Rough figures, taken from calculations and perturbed at random

Task: estimate the approximate HSE06 result for F interstitial with charge -1 in zinc-blende ZnSe.
Answer: long-range migration barrier (in all three dimensions) 1.34 eV